Q: What does ML-r2SCAN give for Co19Ge12 [C2]?
A: The localized surface plasmon resonance quality factor −ε_1/ε_2 at 633 nm is 0.07.

Q: What does ML-r2SCAN give for V8Mn [I4/mmm]?
A: The localized surface plasmon resonance quality factor −ε_1/ε_2 at 633 nm is 0.00.

Task: estimate the ML-r2SCAN result for MgNbAlNi4W [Amm2].
Answer: localized surface plasmon resonance quality factor −ε_1/ε_2 at 633 nm 0.00

Q: What does ML-r2SCAN give for Mg8Pd2Sn [Imm2]?
A: The localized surface plasmon resonance quality factor −ε_1/ε_2 at 633 nm is 0.53.

Q: What does ML-r2SCAN give for CuSc3Pd4 [R-3m]?
A: The localized surface plasmon resonance quality factor −ε_1/ε_2 at 633 nm is 0.36.

Q: What does ML-r2SCAN give for YIrAs2 [Cmcm]?
A: The localized surface plasmon resonance quality factor −ε_1/ε_2 at 633 nm is 0.02.

Q: What does ML-r2SCAN give for La2MgIr3Si4 [P-4m2]?
A: The localized surface plasmon resonance quality factor −ε_1/ε_2 at 633 nm is 0.26.

Q: What does ML-r2SCAN+rVV10 give for Li6Cu2ZnGe3 [Imm2]?
A: The localized surface plasmon resonance quality factor −ε_1/ε_2 at 633 nm is 0.74.

Task: estimate the ML-r2SCAN result for NaC3 [P-3m1].
Answer: localized surface plasmon resonance quality factor −ε_1/ε_2 at 633 nm 2.78

Task: estimate the ML-r2SCAN result for Mo2Ir9Zn [P4/mmm].
Answer: localized surface plasmon resonance quality factor −ε_1/ε_2 at 633 nm 0.04

Task: estimate the ML-r2SCAN result for Sc3IrZn2 [Cmmm].
Answer: localized surface plasmon resonance quality factor −ε_1/ε_2 at 633 nm 0.08

Task: estimate the ML-r2SCAN result for La6Ti2Sb7PdRh8 [F-43m].
Answer: localized surface plasmon resonance quality factor −ε_1/ε_2 at 633 nm 0.00